Approximate values: calculated results with some random noise added.

The predicted change in electron Schottky barrier height for C for Ge in the film (site 11, with 6 Ti and 2 Si as neighbours) at a contact of amorphous Ti0.50(Si,Ge)0.50 on Si0.5Ge0.5, sample 10, using approximate HSE06 with spin–orbit coupling, is -0.1 eV.
In approximate HSE06 with spin–orbit coupling, the change in electron Schottky barrier height associated with silicon contacted by amorphous Ti0.33Si0.67 (sample 4) with P in place of Si at site 1 of plane 3 (4 neighboring Si atoms) is -0.75 eV.
Based on approximate r2SCAN (VASP, relaxed), the change in electron Schottky barrier height for B_Si at film site 9 (coordinated by 5 Ti and 1 Si) of the a-Ti0.50(Si,Ge)0.50/Si0.5Ge0.5 contact (sample 12) is estimated at about 0.0 eV.
The change in electron Schottky barrier height that approximate r2SCAN (VASP, relaxed) assigns to the Si-site Ga impurity in the amorphous overlayer of Ti0.50(Si,Ge)0.50/Si0.5Ge0.5 contact sample #9 (site #3, neighbors Ti ×6, Ge ×1, Si ×1) is -0.1 eV.
The approximate r2SCAN (Ansatz, on VASP's structure, cutoff ev: 600) result for the change in electron Schottky barrier height of substitutional As on Si site 1 (2 Ti and 4 Si neighbors) in the film of the amorphous Ti0.50Si0.50/Si contact (sample 6) is -0.1 eV.
For the change in electron Schottky barrier height for P for Si in plane 2 (site 4, with 1 Ti and 4 Si as neighbours) at a contact of amorphous Ti0.33Si0.67 on Si, sample 2, the approximate r2SCAN (VASP, relaxed, cells: 2) value is -0.24 eV.
Applied to B for Si in the film (site 7, with 6 Ti and 2 Si as neighbours) at a contact of amorphous Ti0.50Si0.50 on Si, sample 8, approximate r2SCAN (VASP, relaxed) gives the change in electron Schottky barrier height as about -0.1 eV.
In approximate HSE06 with spin–orbit coupling, the change in electron Schottky barrier height associated with silicon contacted by amorphous Ti0.33Si0.67 (sample 4) with Sn in place of Si at site 4 of plane 5 (4 neighboring Si atoms) is about 0.13 eV.
Using approximate HSE06 with spin–orbit coupling, we find that the change in electron Schottky barrier height for P for Si in the film (site 1, with 2 Ti and 4 Si as neighbours) at a contact of amorphous Ti0.50Si0.50 on Si, wide sample 4 is about 0.1 eV.
The change in electron Schottky barrier height that approximate r2SCAN (VASP, relaxed) assigns to the sulfur dopant replacing silicon at site 1 of atomic plane 2 (coordinated by 4 Si) at the interface between silicon and amorphous Ti0.50Si0.50, wide sample 3 is 0.08 eV.
Based on approximate r2SCAN (VASP, relaxed, spin orbit: False), the change in electron Schottky barrier height for Sb_Ge at film site 4 of the a-Ti0.50(Si,Ge)0.50/Si0.5Ge0.5 contact (6-fold Ti coordination, sample 21) is estimated at 0.05 eV.
We consider substitutional Se on Si site 1 (6 Ti and 2 Si neighbors) in the film of the amorphous Ti0.50Si0.50/Si contact (sample 11), for which the approximate r2SCAN (VASP, relaxed) change in electron Schottky barrier height is about 0.00 eV.
Based on approximate r2SCAN (Ansatz, on VASP's structure, k points: 4), the change in electron Schottky barrier height for substitutional Se on Ge site 7 (4 Ti and 1 Ge neighbors) in the film of the amorphous Ti0.50Ge0.50/Ge contact (sample 2) is estimated at about 0.17 eV.
The approximate r2SCAN (VASP, relaxed, k points: 4) functional places the change in electron Schottky barrier height for P in a void of the film (site 1, with 4 Ti, 2 Ge and 1 Si as neighbours) at a contact of amorphous Ti0.62(Si,Ge)0.38 on Si0.5Ge0.5, sample 4 at about -0.04 eV.
For silicon contacted by amorphous Ni0.50Si0.50 (sample 4) with Sb in place of Si at site 3 of plane 4 (4 neighboring Si atoms), the change in electron Schottky barrier height at the approximate HSE06 (VASP, unrelaxed) level of theory is -1.3 eV.
The approximate r2SCAN (Ansatz, on VASP's structure) result for the change in electron Schottky barrier height of silicon contacted by amorphous Ti0.50Si0.50 (sample 15) with As in place of Si at site 4 of plane 4 (4 neighboring Si atoms) is about -0.8 eV.
For a system consisting of P_Ge on the film side of the a-Ti0.33(Si,Ge)0.67/Si0.5Ge0.5 interface (site 3, coordinated by 4 Ti and 2 Si, sample 3), the approximate HSE06 (Ansatz, unrelaxed) change in electron Schottky barrier height is about -0.2 eV.
Property: change in electron Schottky barrier height; system: Sb in a void of the film (site 1, with 1 Ti and 8 Si as neighbours) at a contact of amorphous Ti0.50Si0.50 on Si, sample 25; approximate r2SCAN (VASP, relaxed, spin orbit: False) value: about -0.03 eV.
